These calculated values have been blurred a little, so none is exact.

What does approximate r²SCAN+rVV10 with HSE06 band edges give for the conduction offset (film less substrate) of I4/mmm BaO2(001) on Fd-3m ZnGa2O4(100)? 1.55 eV.
Applied to F_i at the Ge/Si(110) heterointerface (1.59×10¹⁴ cm⁻²), approximate r2SCAN meta-GGA gives the segregation energy (from the interior of Ge) as 0.10 eV.
Based on approximate r2SCAN meta-GGA, the metastable transition level above valence band (0/-1) for N on O's site next to Y on Zr's site in HfZrO4 (Pc, an ordered alloy) is estimated at 0.55 eV.
Estimated unrelaxed work of separation for Ti3Ag on amorphous HfO2 (remark: a learned potential made the glass) (approximate r2SCAN meta-GGA): about 2.56 J/m².
According to approximate r2SCAN meta-GGA, the transition level above valence band (-2/-4) for an oxygen–beryllium divacancy (VO–VBe) in bromellite (beryllium monoxide) (remark: v_Be–v_O(-4) is lower with its parts further apart; v_Be–v_O(-4) may not be converged) equals about 9.38 eV.
Q: What is the approximate r2SCAN meta-GGA upper bound on the migration barrier (in all three dimensions) for diffusion of the B_Si-v_Si complex in C54 titanium disilicide (Fddd)? A: 0.78 eV.
Note on H in the Cu matrix (T = 850 K): free energy of segregation to grain boundaries with approximate r2SCAN meta-GGA is about -0.18 eV.
For the In0.3125Ga0.6875As0.8125Sb0.1875/AlAs0.5625Sb0.4375 heterojunction (substrate: InP(001)), the electron barrier from the first layer into the second expected from approximate HSE06 + SOC is 0.48 eV.
Density functional theory with approximate r²SCAN+rVV10 with HSE06 band edges puts the electron barrier from the lower sheet into the upper for MoTeSe on CdPSe3 at -0.2 eV.
For a system consisting of Ga migration by the vacancy mechanism in Au (Fm-3m, fcc, on Au's site, paired with a vacancy of Au), the approximate r2SCAN meta-GGA vacancy formation energy is about 0.69 eV.
Based on approximate HSE06 hybrid DFT, the conduction band offset (In0.5Al0.5P less In0.5Ga0.5P) for the interface of In0.5Al0.5P on In0.5Ga0.5P(001) is estimated at about 0.20 eV.
Using approximate r²SCAN+rVV10, we find that the unrelaxed work of separation for monolayer PtSe2/Zn(0001) is about 0.51 J/m².
For germanium hopping between interstitial positions in zinc-blende ZnSe (F-43m, charge state +2), the migration barrier (in all three dimensions) expected from approximate r2SCAN meta-GGA is about 0.9 eV.
Approximate r²SCAN+rVV10 with HSE06 band edges predicts the hole barrier from the lower sheet into the upper for a MgI2/CaFI heterobilayer (remark: this method failed a lab check: barrier for holes) to be about 0.0 eV.
